Estimates, from a fitted model

Each compound, then its ML-estimated Debye temperature [kelvin]
MgF5Rh6Se 302
BaCo2SnTe2S2 218
MnTlCu4 247
NiH2 589
Pd3As14 281
Nb20.4Ru5.7Ge3.51Cd0.39 398
Mn2Al 576
Bi2Zr 211
InSbSe2 177
TaPtBa4 113
BaCaSn 201
TiNAs 549
CaDy2O4 406
TmSi2Pd2 316
Cu0.03Nb0.9Ir0.1O2 496
BaLaZnO4 356
LiGeIr 262
LaScSTeO 256
La3AgSnS7 263
AlV3CO 598
Fe0.9Hg0.1Se0.963 193
K2FeSe3F17 218
CeIn5Re 204
CoCu (R-3m, No. 166) 392
Er2RuSi 251
CaPdSb 254
Mo5Tm2As 332
NiIr 389
LaSi2Ni4Rh 358
CaCu4S8 (I4/mmm, No. 139) 302
Dy2BO 373
C3Ga2Sc3 537